Estimated by a model fitted to DFT

Q: What does ML-predicted r2SCAN+rVV10 give for the orthorhombic TaNi₃(010)/rhombohedral RbSmSe₂(101̄4) interface (remark: this method failed a lab check: work of separation)?
A: The work of separation is 2 J/m².

Task: estimate the ML-predicted r2SCAN+rVV10 result for the orthorhombic AuSn₄(110)/cubic Cu(100) interface.
Answer: work of separation 2.2 J/m²

Task: estimate the ML-predicted r2SCAN+rVV10 result for the hexagonal HfB₂(101̄1)/rhombohedral Ti₅Al₂C₃(0001) interface.
Answer: work of separation 4.2 J/m²

Q: What does ML-predicted r2SCAN+rVV10 give for the hexagonal VB₂(101̄1)/hexagonal Zr(101̄0) interface?
A: The work of separation is 4.3 J/m².

Task: estimate the ML-predicted r2SCAN+rVV10 result for Fm-3m Al(100) on Fm-3m Ca(111).
Answer: work of separation 1.7 J/m²

Task: estimate the ML-predicted r2SCAN+rVV10 result for the cubic CaTe(100)/rhombohedral GaBO₃(101̄4) interface.
Answer: work of separation 0.7 J/m²

Q: What does ML-predicted r2SCAN+rVV10 give for Im-3m Ta(110) on I4/mmm Dy2O2Te(101) (remark: this method failed a lab check: work of separation)?
A: The work of separation is 1.9 J/m².

Task: estimate the ML-predicted r2SCAN+rVV10 result for the cubic Ta(111)/tetragonal CuGaSe₂(110) interface (remark: this method failed a lab check: work of separation).
Answer: work of separation 2.9 J/m²